# Predictions of a model fitted to DFT for possibly hypothetical materials (not calculations)

When MgCuO2 in Cm is calculated with ML-r2SCAN+U, the predicted band gap is 1.4 eV.
We ran ML-r2SCAN with HSE06 band edges on Zr5Si3 on a Ge (110) substrate (remark: this method failed a lab check) and found that its φBn is 0.5 eV.
When BaSbNbO6 in P63 is calculated with ML-r2SCANh, the ε(0) is 12.
We ran ML-PBEsol on AcMg2In(110) in Fm-3m and found that its workfunction is 3.3 eV.
We ran ML-r²SCAN on Ba3Mg15Nb36Si23Pd(001) in Cm and found that its surface formation energy is 0.5 J m⁻².
When a-Ge–Si–Sb–Se (37 at.% Ge, 12 at.% Si, 10 at.% Sb and 41 at.% Se) is calculated with an ML model of a learned potential, the ρ is 4.4 g/cm3.
We ran ML-r²SCAN on amorphous Si36Ti34Ta30 oxide (remark: a learned potential made the glass) and found that its ΔEf is -2.9 eV per atom.
When Mg3AuIn4 in P4/mmm is calculated with ML-r²SCAN, the plasma frequency is 8.0 eV.
We ran ML-r2SCAN+rVV10 on a-InSnMgOx (In:Sn:Mg = 45:28:27) (remark: a learned potential made the glass) and found that its Young's modulus E is 118 GPa.
We ran ML-r2SCAN+rVV10 on Fm-3m Li2O (111)/Pnma BaSi2O5 (100) (remark: this method failed a lab check) and found that its W_sep is 0.6 J m⁻².
We ran ML-HSE06+D3 on MgSnAsP in R-3 and found that its predicted band gap is 1.6 eV.
When a-Ta-Si-Sc-O-N (cation ratio Ta:Si:Sc = 46:35:19, N/(N+O) = 0.4) is calculated with ML-r²SCAN (remark: a learned potential made the glass), the predicted energy gap including band tails is 2.6 eV.
We ran ML-r²SCAN on perovskite TmGaO3(100) (remark: 4f levels left out) and found that its valence band maximum below the vacuum level is 6.5 eV.
We ran ML-r2SCAN+rVV10 on Ir (001) deposited on B2O3 (01−11) (trigonal boria type) (remark: this method failed a lab check) and found that its W_sep is 0.5 J m⁻².
We ran ML-RPBE on ZrCu6Mn2(001) in P-1 and found that its workfunction is 4.2 eV.
When interstitial Si in Ag2CdSiTeSe3 in P1 is calculated with ML-HSE06 (remark: further charges may be stable), the charge-state transition level (+/0) referenced to the VBM is 0.9 eV.
We ran ML-r²SCAN on Ba3ZnSi2O8 in P-3m1 and found that its effective mass of electrons is 0.5 m_0.
When the interface of InP with In0.875Al0.125As0.5625P0.4375, (001) orientation, at the in-plane lattice constant of InP is calculated with ML-HSE06 + SOC (remark: this method failed a lab check), the valence band offset (InP relative to In0.875Al0.125As0.5625P0.4375) is -0.3 eV.
When P21/m V2O5 (001) on I-42d CuInSe2 (101) is calculated with ML-r2SCAN+rVV10 with HSE06 band edges, the valence band offset (V2O5 relative to CuInSe2) is -2.1 eV.
When GaTe monolayer on a Mg (10-10) electrode is calculated with ML-r2SCAN+rVV10, the Wad (unrelaxed) is 0.3 J m⁻².
When Ba2TaN3 in Pm is calculated with ML-r²SCAN, the predicted band gap is 2.3 eV.
We ran ML-r2SCAN+rVV10 on CsPuCl4 in P21/c and found that its mh* is 37 m_0.
When V6Mo2N(0001) in P-31m is calculated with ML-r²SCAN, the surface formation energy is 3.1 J m⁻².
We ran ML-r²SCAN on a-Ni–B–P (26 at.% Ni, 14 at.% B and 60 at.% P) (remark: a learned potential made the glass) and found that its ρ is 4.3 g/cm3.
When AuAl2 on a CdZnTe2 (110) substrate is calculated with ML-r²SCAN, the interface energy E_int is 0.8 J m⁻².
We ran ML-r²SCAN on Ir and V on each other's sites in VIr3 in P63/mmc (charge: 0) and found that its swap energy ΔE_swap for two nearby atoms is 2.0 eV.
We ran ML-r²SCAN on Nd3InSe6 in P21212 and found that its mh* is 0.9 m_0.
We ran ML-r2SCAN with HSE06 band edges on Sn on In's site in InGaO3 in P63/mmc (remark: further charges may be stable) and found that its charge-state transition level (0/-) referenced to the VBM is 3.6 eV.
We ran ML-r2SCAN+D3 on a-Ge–Si–Se (33 at.% Ge, 12 at.% Si and 55 at.% Se) (remark: a learned potential made the glass) and found that its ΔEf is -0.2 eV per atom.
We ran ML-r²SCAN on HgAs2S4 in P1 (temperature: 300 K) and found that its isotopically pure κph is 0.6 W/mK.
We ran ML-r²SCAN on Zr3ReB7 in Cmcm and found that its plasma frequency is 2.7 eV.
We ran ML-r2SCAN+U on the (11-20) surface of MoO3 in P63/m and found that its surface formation energy is 0.2 J m⁻².